Estimates for ideal, clean interfaces

InF3(10-14) on Ba3GeO(010) by estimated r²SCAN+rVV10 => ideal work of separation 1.87 J/m2